Output of a DFT surrogate for possibly hypothetical materials:

[ML-r2SCAN+rVV10 with HSE06 band edges] film of MnAl(001) on Bi₂MoO₆(110) (remark: this method failed a lab check): electron injection barrier = 0.12 eV
[ML-r2SCAN+rVV10 with HSE06 band edges] film of Ti₅Te₄(100) on BiOBr(001) (remark: this method failed a lab check): electron injection barrier = -0.54 eV
[ML-r2SCAN+rVV10 with HSE06 band edges] P-6m2 WC(10-10) on I-42d AgGaS2(101) (remark: this method failed a lab check): electron injection barrier = 1.03 eV
[ML-r2SCAN+rVV10 with HSE06 band edges] P63/mmc Ti2GaC(0001) on Fm-3m MgO(100) (remark: this method failed a lab check): electron injection barrier = 2.27 eV